Surrogate-model predictions

monoclinic HfO2, La on Hf's site next to interstitial F
functional: ML-predicted HSE06
remark: shallow levels aren't counted
energy of the +1/0 transition above the valence band top: 0.41 eV